ML estimates (not first-principles results).

[ML-r2SCAN] tungsten magnesium oxide glass (Mg/(W+Mg) = 0.25) (remark: a learned potential made the glass): static k value = 9.7